Values estimated by a neural network for possibly hypothetical materials.

formula  symmetry  system  method  κ_L along c [W/m-K]
BrH₂O₂Sm  No. 62  at 300 kelvin  ML-r²SCAN  2.52
B₆CoO₁₈ScSr₆  No. 148  at 300 kelvin  ML-r2SCAN+U  3.7
Gd₂O₇Si₂  No. 92  at 300 kelvin  ML-r²SCAN  4.4
Ba2NBr  R-3m  at 300 K  ML-r²SCAN  1.23
O₆RhSbSr  No. 149  at 300 kelvin  ML-r²SCAN  3.03
BiNaP₂Se₈Sn  No. 166  at 300 kelvin  ML-r2SCAN+rVV10  0.41
CsBe7H2Br17  Ibam  at 300 K  ML-r2SCAN+rVV10  0.46
Al₄O₉Sc₂  No. 165  at 300 kelvin  ML-r²SCAN  14.2